* Mg15Mo3W2N20 (P-1): ML-r²SCAN ε_inf 5.90
* F-43m CdTe (110)/R-3m CdCN2 (01-12) interface: ML-r2SCAN+rVV10 (remark: this method failed a lab check) W_sep 0.37 J/m²
* Zr7MnO16 (P1, no. 1), oxygen-site hydrogen (H_O), in the growth environment that most promotes this defect: ML-r2SCAN with HSE06 band edges (remark: further charges may be stable) formation energy with the Fermi level at midgap 0.61 eV
* amorphous 62.4In2O3·21.1Ga2O3·16.5SnO2: ML-r²SCAN (remark: a learned potential made the glass) ε(0) 15.2
* Sr impurity in Pd at T = 450 K: ML-r²SCAN ΔG_seg at grain boundaries -1.13 eV
* Ni (111)–1L-WSSe (Se side down) interface: ML-r2SCAN+rVV10 with HSE06 band edges (remark: this method failed a lab check) Schottky barrier height for electrons 0.95 eV
* amorphous 53TiO2-26ZnO-14BaO-7ZrO2 (mol%): ML-r2SCAN+rVV10 (remark: a learned potential made the glass) modulus of elasticity in tension 96 GPa
* crystalline Mn3Al on amorphous HfO2 with 4.5 O/nm² between them: ML-r²SCAN (remark: a learned potential made the glass) work per unit area to separate the interface without relaxation 2.75 J/m²
* amorphous Si80Sc20 oxynitride with 23% N: ML-r²SCAN (remark: a learned potential made the glass) predicted E_g (with band tails) 3.35 eV
* MgAs4 (P41212), W on As's site, in the growth that favours it most: ML-r2SCAN with HSE06 band edges (remark: further charges may be stable) formation energy with the Fermi level at midgap 4.00 eV
* Al4Nb2Dy (I4/mmm, no. 139): ML-r²SCAN (remark: 4f levels left out) predicted bandgap energy 0.00 eV
* interface of Hg0.125Zn0.875S0.25Te0.75 with Al0.1875In0.8125As on In0.0625Al0.75Ga0.1875As(110): ML-HSE06 + spin-orbit coupling (remark: this method failed a lab check) CBO (second layer relative to the first layer) -0.54 eV
* Pd (111) deposited on N-terminated Ta2N (0001) (ε-Fe2N structure): ML-r2SCAN+rVV10 (remark: this method failed a lab check) W_sep 2.31 J/m²
* Ni46Zr45B9 metallic glass: ML-r²SCAN (remark: a learned potential made the glass; the modulus is about 15% above a fully relaxed glass's) modulus of elasticity in tension 94 GPa
* PdMgSr (Pnma, no. 62), neutral strontium vacancy defect (Vac_Sr), at the Sr-rich extreme: ML-r²SCAN defect formation enthalpy ΔH_f 1.98 eV
* ZnSc2S4 (Pnma), Sr on S's site, in the growth that favours it most: ML-r2SCAN with HSE06 band edges (remark: further charges may be stable) formation energy with the Fermi level at midgap 2.47 eV
* GeSe (P-31m): ML-HSE ε_inf 14.1
* RuTcSi4 (Pmmn, no. 59): ML-r²SCAN shear elastic modulus 150 GPa
* Tl impurity in Ni at T = 800 K: ML-r²SCAN ΔG_seg at grain boundaries -0.96 eV
* AgCaLaSi3 (Fmmm, no. 69): ML-r²SCAN bulk modulus B 77 GPa
* Bi5SrNaS9 (P1, no. 1): ML-r²SCAN CBM effective mass 0.37 m0
* CaCs2H4 (I4/mmm, no. 139), 300 K: ML-r²SCAN phonon thermal conductivity of the isotopically pure crystal 3.21 W/(m K)
* a-Ge31S39Se30: ML-r2SCAN+rVV10 (remark: a learned potential made the glass) mass density (ρ) 3.27 g/cm^3
* a-Si77H23 (2.329 g/cm3): ML-r²SCAN (remark: a learned potential made the glass) ε(0) 15.2